These calculated values have been blurred a little, so none is exact

When Co migration by the interstitial mechanism in ZrO2 (P21/c) (monoclinic, charge +2, unpaired electrons: 1) is calculated with approximate HSE06 hybrid DFT (remark: If the spin changes on the way, to 3 unpaired electrons, the barrier in r2SCAN could be as low as 2.90 eV; If the spin changes on the way, to 3 unpaired electrons, the barrier in HSE06 could be as low as 2.59 eV), the migration barrier (along [1 0 1]) is 3.01 eV.
We ran approximate HSE06 hybrid DFT on the beryllium-oxygen pair (Be_Si–O_i) in 4H-SiC (remark: Be_Si–O_i can rearrange into a lower defect) and found that its binding energy (positive if they attract) (Be_Si(-1) + O_i(0) → Be_Si–O_i(-1)) is 1.25 eV.
We ran approximate HSE06 hybrid DFT on the gallium-hydrogen pair (Ga_Al–H_i) in sapphire (Al2O3) and found that its transition level above valence band (+1/-1) is 5.34 eV.
We ran approximate HSE06 hybrid DFT on the germanium-vacancy pair (Ge_Al–v_N) in wurtzite AlN (No. 186) and found that its binding energy (positive if they attract) (Ge_Al(+1) + v_N(0) → Ge_Al–v_N(+1)) is 1.45 eV.